A fitted model's guesses for real and hypothetical materials (not first-principles results):

When CuPd(110) on PtCoO2(11−20) (delafossite structure) is calculated with ML-r2SCAN+rVV10 (remark: this method failed a lab check), the work of separation W_sep is 2.43 J/m2.
We ran ML-r2SCAN+rVV10 on the NiAl (110)–YVO4 (110) (zircon structure) interface (remark: this method failed a lab check) and found that its work of separation W_sep is 0.79 J/m2.
When the CuPd (110)–ZnTiO3 (0001) (ilmenite structure) interface is calculated with ML-r2SCAN+rVV10 (remark: this method failed a lab check), the work of separation W_sep is 1.28 J/m2.
When the Sn (100)–GaPO4 (01−12) (berlinite structure) interface is calculated with ML-r2SCAN+rVV10 (remark: this method failed a lab check), the work of separation W_sep is 0.50 J/m2.
When Al3Sc(111) on CoSi(110) (FeSi structure) is calculated with ML-r2SCAN+rVV10 (remark: this method failed a lab check), the work of separation W_sep is 2.62 J/m2.
When the TiN (001)–V-terminated VB2 (0001) (aluminium diboride structure) interface is calculated with ML-r2SCAN+rVV10 (remark: this method failed a lab check), the work of separation W_sep is 3.24 J/m2.
We ran ML-r2SCAN+rVV10 on Sn(100) on BN(110) (zinc blende structure) (remark: this method failed a lab check) and found that its work of separation W_sep is 0.46 J/m2.
We ran ML-r2SCAN+rVV10 on the K (110)–HfO2 (111) (baddeleyite structure) interface (remark: this method failed a lab check) and found that its work of separation W_sep is 0.42 J/m2.
When the AgMg (110)–PbO (001) (litharge structure) interface is calculated with ML-r2SCAN+rVV10 (remark: this method failed a lab check), the work of separation W_sep is 0.43 J/m2.
We ran ML-r2SCAN+rVV10 on Pt(111) on Ta2C(0001) (anti-CdI2 structure) (remark: this method failed a lab check) and found that its work of separation W_sep is 6.13 J/m2.
We ran ML-r2SCAN+rVV10 on the Cu (001)–YB2 (10−11) (aluminium diboride structure) interface (remark: this method failed a lab check) and found that its work of separation W_sep is 2.83 J/m2.
We ran ML-r2SCAN+rVV10 on Ir(111) on Al-ended V2AlC(0001) (211 MAX structure) (remark: this method failed a lab check) and found that its work of separation W_sep is 4.94 J/m2.
When the CuAu (101)–BN (110) (zinc blende structure) interface is calculated with ML-r2SCAN+rVV10 (remark: this method failed a lab check), the work of separation W_sep is 0.92 J/m2.
We ran ML-r2SCAN+rVV10 on the Co (0001)–MoSi-terminated Mo3Si (001) (A15 structure) interface (remark: this method failed a lab check) and found that its work of separation W_sep is 4.10 J/m2.
When the Au (001)–Co-terminated CoSi (111) (FeSi structure) interface is calculated with ML-r2SCAN+rVV10 (remark: this method failed a lab check), the work of separation W_sep is 2.66 J/m2.
When the Mo (110)–Ca-terminated CaTiO3 (010) (orthorhombic perovskite structure) interface is calculated with ML-r2SCAN+rVV10 (remark: this method failed a lab check), the work of separation W_sep is 1.34 J/m2.
When the Cu (001)–PdCoO2 (01−12) (delafossite structure) interface is calculated with ML-r2SCAN+rVV10 (remark: this method failed a lab check), the work of separation W_sep is 2.21 J/m2.
When the Zn (0001)–ZnO (10−10) (wurtzite structure) interface is calculated with ML-r2SCAN+rVV10 (remark: this method failed a lab check), the work of separation W_sep is 1.07 J/m2.
We ran ML-r2SCAN+rVV10 on the Sb (0001)–VSi-terminated V3Si (001) (A15 structure) interface (remark: this method failed a lab check) and found that its work of separation W_sep is 1.91 J/m2.
When Sn(100) on Co-ended CoSi(111) (FeSi structure) is calculated with ML-r2SCAN+rVV10 (remark: this method failed a lab check), the work of separation W_sep is 1.98 J/m2.
We ran ML-r2SCAN+rVV10 on the In (101)–YAlO3 (001) (orthorhombic perovskite structure) interface (remark: this method failed a lab check) and found that its work of separation W_sep is 0.73 J/m2.
We ran ML-r2SCAN+rVV10 on Zr(0001) on Y2SiO5(001) (X2 oxyorthosilicate structure) (remark: this method failed a lab check) and found that its work of separation W_sep is 1.69 J/m2.
When the Sb (0001)–LaOBr (001) (matlockite structure) interface is calculated with ML-r2SCAN+rVV10 (remark: this method failed a lab check), the work of separation W_sep is 0.21 J/m2.
When Cu(001) on N-ended Ti3AlN(001) (antiperovskite structure) is calculated with ML-r2SCAN+rVV10 (remark: this method failed a lab check), the work of separation W_sep is 2.85 J/m2.
We ran ML-r2SCAN+rVV10 on Pt3Sn(111) on Ta2C(01−11) (anti-CdI2 structure) (remark: this method failed a lab check) and found that its work of separation W_sep is 3.83 J/m2.
When the Ni (111)–NbO (110) (niobium monoxide structure) interface is calculated with ML-r2SCAN+rVV10 (remark: this method failed a lab check), the work of separation W_sep is 3.35 J/m2.
We ran ML-r2SCAN+rVV10 on the Ir (111)–B-terminated Mo2B (001) (CuAl2 structure) interface (remark: this method failed a lab check) and found that its work of separation W_sep is 4.99 J/m2.
When Sr(001) on YF3(010) (β-YF3 structure) is calculated with ML-r2SCAN+rVV10 (remark: this method failed a lab check), the work of separation W_sep is 0.45 J/m2.
We ran ML-r2SCAN+rVV10 on Pb(001) on IrO2(100) (rutile structure) (remark: this method failed a lab check) and found that its work of separation W_sep is 1.92 J/m2.
We ran ML-r2SCAN+rVV10 on the CoAl (110)–La2SiO5 (−101) (X1 oxyorthosilicate structure) interface (remark: this method failed a lab check) and found that its work of separation W_sep is 1.09 J/m2.
When Zr(0001) on PbWO4(101) (scheelite structure) is calculated with ML-r2SCAN+rVV10 (remark: this method failed a lab check), the work of separation W_sep is 2.29 J/m2.
We ran ML-r2SCAN+rVV10 on the Ca (001)–B-terminated TaB2 (0001) (aluminium diboride structure) interface (remark: this method failed a lab check) and found that its work of separation W_sep is 2.91 J/m2.